Machine-learning estimates for materials that may not exist.

According to ML-r²SCAN, Ti5Mn10Nb6Au (space group Cmm2, #35) has a lowest-energy plasmon of 13.3 eV. According to ML-r²SCAN, FePt8 (space group I4/mmm, #139) has a lowest-energy plasmon of 23.7 eV. At the ML-r²SCAN level, MnAgZn (space group P4/nmm, #129) shows a lowest-energy plasmon of 11.0 eV. According to ML-r²SCAN, Zn2NiRh5Au2 (space group Cmcm) has a lowest-energy plasmon of 17.6 eV. At the ML-r²SCAN level, Ca5Ge3C (space group P63/mcm, #193) shows a lowest-energy plasmon of 12.2 eV. According to ML-r²SCAN, CaAlIrGa2 (space group P4/mmm) has a lowest-energy plasmon of 14.2 eV. According to ML-r²SCAN, Al3V9W8 (space group P-62m, #189) has a lowest-energy plasmon of 21.4 eV. According to ML-r²SCAN, Hf6FePd (space group C222, #21) has a lowest-energy plasmon of 16.8 eV. At the ML-r²SCAN level, Sc8Si6Ge2PdPt3 (space group Cm, #8) shows a lowest-energy plasmon of 16.7 eV. According to ML-r²SCAN, Ca2SnPt3Ge4 (space group P-4m2) has a lowest-energy plasmon of 14.9 eV. According to ML-r²SCAN, LaRhPtAs2 (space group P4/nmm) has a lowest-energy plasmon of 15.7 eV. According to ML-r²SCAN, Ca2AuPt2 (space group C2/c, #15) has a lowest-energy plasmon of 9.9 eV. According to ML-r²SCAN, AcMg9Ag2 (space group I41/amd, #141) has a lowest-energy plasmon of 10.2 eV. At the ML-r²SCAN level, Ba5Zn4Pd (space group P4/mmm, #123) shows a lowest-energy plasmon of 8.2 eV. According to ML-r²SCAN, Ni6Ba5Ti (space group Immm, #71) has a lowest-energy plasmon of 8.1 eV. At the ML-r²SCAN level, YScNb2 (space group Fm-3m, #225) shows a lowest-energy plasmon of 10.6 eV.